Machine-learning estimates for possibly hypothetical materials.

ordered Ba₀.₅Sr₀.₅TlNiF₅ (P1) | ML-r2SCAN+U | bulk modulus B 49.9 GPa